Estimates, from a fitted model

For each compound: ML-estimated volume per atom V₀ [Å³/atom]; ML-estimated formation enthalpy [eV per atom]; ML-estimated melting point T_m [kelvin]
Ce5Al6Te12 | 30.0, -1.11, 1447
InRhY | 21.0, -0.74, 1579
Gd8Ta2Ru6O29 | 12.34, -2.73, 1954
Rb2CrH2I5O | 31.7, -1.10, 611
Gd2Ni9B6 (R-3c) | 10.92, -0.44, 1680
LiScBr4 (P21/c) | 27.9, -1.89, 749
YbIn7O12 | 12.90, -2.15, 2050
CoI4La | 36.3, -1.15, 877
NaFeH4C2ClO6 | 11.52, -1.28, 664
BaGe2CoO6 | 13.87, -2.16, 1595
HoAl10Fe2 | 15.67, -0.32, 1398
PrTeF | 22.8, -2.87, 1729
HgGeN2 | 13.69, 0.15, 1251
Ba3FeHO4 | 16.52, -2.38, 1421
Ta4S9I8 | 29.1, -0.69, 908
Rb2Cu2SF6 | 16.78, -2.07, 717
Ag2C4SN2O4 | 14.02, -0.40, 556
Cs2NaZnSe2F13 | 16.95, -2.35, 638
Li6Ni16Ge7 | 11.63, -0.37, 1317
RbAg2AsO4 | 16.15, -1.20, 1047
K2Zn2AgH5C4O14 (P21/c) | 11.32, -1.48, 744
GaAg2BiS4 | 22.4, -0.42, 1060
Li16GaBi5As2O14 | 13.37, -1.70, 1060
CsNaNdTaO5 | 16.32, -2.99, 1757